These calculated values have been blurred a little, so none is exact

bulk 2H-WS2, nearest-neighbor pair of a V_S vacancy and substitutional N on the S sublattice
functional: approximate HSE06
0/-1 level, VBM-referenced: 0.38 eV

monoclinic HfO2 (P21/c), 1NN complex of substitutional W on the Hf site with a single La atom replacing Hf
functional: approximate HSE06
location of ε(-1/-2) above the valence band edge: 5.17 eV

sapphire (Al2O3), Ge_Al substitution beside gallium in place of one aluminum atom
functional: approximate HSE06
transition level above valence band (+1/-1): 6.2 eV

4H-SiC, O on C's site next to a vacancy of C
functional: approximate HSE06
transition level above valence band (+2/+1): 1.65 eV

α-quartz SiO2 (P3221), Mg on Si's site next to interstitial H
functional: approximate HSE06
remark: Mg_Si–H_i(-3) is lower with its parts further apart; the host may rearrange around Mg_Si–H_i(-3); Mg_Si–H_i(-3) may not be converged
-1/-3 charge-state transition energy above the VBM: 7.79 eV